Estimates, from a fitted model

# ML-estimated atomic volume [Å³]; ML-estimated characteristic Debye temperature [K]; ML-estimated bulk modulus B [GPa]; ML-estimated formation enthalpy [eV/at.]
K2Cd3(SeO3)4 = 16.17 260 35.7 -1.33
CaTc2 = 18.63 300 144 0.07
KNaRh6Se10 = 20.6 210 63 -0.59
NdCr3B4Te12 = 25.5 200 35.0 -0.33
LaV6S8 = 16.71 410 101 -1.31
DyH4C6SeN2Cl3 = 15.46 220 16.0 -0.43
Ca5Ir3 = 24.1 220 70 -0.32
B10Ru29Si4Tm3 = 12.65 410 272 -0.38